Approximate values from a learned model for possibly hypothetical materials.

When CsMgScSe2S [P2/m] is calculated with ML-HSE06, the predicted energy band gap is 2.60 eV.

When tetragonal AlMg2Se2P5 [I-4] is calculated with ML-HSE06, the predicted energy band gap is 2.26 eV.